Estimates from a network trained on simulations for materials that may not exist (not first-principles results):

ML-r2SCAN+rVV10 with HSE06 band edges gives RuAl2(101) on Sr3SiO(100) a valence band offset ΔEv (positive if lower in Sr3SiO) of 0.2 eV.
ML-r2SCAN+rVV10 with HSE06 band edges gives Pnma SrCaGe(100) on P4mm BaTiO3(100) a valence band offset ΔEv (positive if lower in BaTiO3) of 3.2 eV.
ML-r2SCAN+rVV10 with HSE06 band edges gives GdTaO4(001) on Ba2ZrS4(001) (remark: 4f levels left out) a valence band offset ΔEv (positive if lower in Ba2ZrS4) of -2.1 eV.
ML-r2SCAN+rVV10 with HSE06 band edges predicts that I-42d CuBSe2(110) on Fmmm Rb2P3(111) has a valence band offset ΔEv (positive if lower in Rb2P3) of -1.2 eV.
ML-r2SCAN+rVV10 with HSE06 band edges gives MnO(100) on SrO2(001) a valence band offset ΔEv (positive if lower in SrO2) of 1.2 eV.
ML-r2SCAN+rVV10 with HSE06 band edges predicts that PbI2(0001) [4H polytype] on Ca2Nb2O7(110) has a valence band offset ΔEv (positive if lower in Ca2Nb2O7) of -0.7 eV.
ML-r2SCAN+rVV10 with HSE06 band edges gives F-43m GaP(110) on I41/amd CaCrO4(100) a valence band offset ΔEv (positive if lower in CaCrO4) of 3.0 eV.
ML-r2SCAN+rVV10 with HSE06 band edges gives KLaTe2(0001) on Zr3GeO8(101) a valence band offset ΔEv (positive if lower in Zr3GeO8) of 2.9 eV.
ML-r2SCAN+rVV10 with HSE06 band edges gives Y2SiO5(20-1) on Cu2SnS3(010) a valence band offset ΔEv (positive if lower in Cu2SnS3) of -3.0 eV.
ML-r2SCAN+rVV10 with HSE06 band edges predicts that Pmc21 ScAlN2(010) [wurtzite (10-10)] on P3121 SbPO4(0001) has a valence band offset ΔEv (positive if lower in SbPO4) of 1.2 eV.
ML-r2SCAN+rVV10 with HSE06 band edges gives LiB3O5(100) on hexagonal GaN(0001)A a valence band offset ΔEv (positive if lower in GaN) of -1.7 eV.
ML-r2SCAN+rVV10 with HSE06 band edges gives rhombohedral InSe(0001) on LuVO4(100) a valence band offset ΔEv (positive if lower in LuVO4) of 3.0 eV.
ML-r2SCAN+rVV10 with HSE06 band edges gives Bi2MoO6(100) on NaF(100) a valence band offset ΔEv (positive if lower in NaF) of 2.3 eV.
ML-r2SCAN+rVV10 with HSE06 band edges predicts that AlN(0001)A on CuAlS2(101) has a valence band offset ΔEv (positive if lower in CuAlS2) of -1.8 eV.
ML-r2SCAN+rVV10 with HSE06 band edges predicts that Pnma SnS(100) on Pnma BaI2(001) has a valence band offset ΔEv (positive if lower in BaI2) of 1.1 eV.
ML-r2SCAN+rVV10 with HSE06 band edges predicts that Nb2Se9(001) on SrSe(100) has a valence band offset ΔEv (positive if lower in SrSe) of -0.3 eV.
ML-r2SCAN+rVV10 with HSE06 band edges gives MgPSe3(0001) on CaSe(100) a valence band offset ΔEv (positive if lower in CaSe) of -1.6 eV.
ML-r2SCAN+rVV10 with HSE06 band edges gives BeAl2O4(101) on KNdTe2(10-14) (remark: 4f levels left out) a valence band offset ΔEv (positive if lower in KNdTe2) of -3.6 eV.
ML-r2SCAN+rVV10 with HSE06 band edges gives trigonal Si3N4(10-10) on SiS2(010), fit 2 a valence band offset ΔEv (positive if lower in SiS2) of 0.8 eV.
ML-r2SCAN+rVV10 with HSE06 band edges gives RuP2(010) on InGaAs2(100) [zincblende (110)] a valence band offset ΔEv (positive if lower in InGaAs2) of -0.7 eV.
ML-r2SCAN+rVV10 with HSE06 band edges predicts that tetragonal GeO2(110) on monoclinic BiVO4(010) has a valence band offset ΔEv (positive if lower in BiVO4) of -0.5 eV.
ML-r2SCAN+rVV10 with HSE06 band edges gives BaO(100) on CuGaS2(101), fit 2 a valence band offset ΔEv (positive if lower in CuGaS2) of 0.4 eV.
ML-r2SCAN+rVV10 with HSE06 band edges predicts that ScNiSb(110) on NaTmS2(0001) (remark: 4f levels left out) has a valence band offset ΔEv (positive if lower in NaTmS2) of 1.7 eV.
ML-r2SCAN+rVV10 with HSE06 band edges predicts that C2/m In2Ge2O7(010) on I4/mmm Ba2SnO4(001) has a valence band offset ΔEv (positive if lower in Ba2SnO4) of -1.0 eV.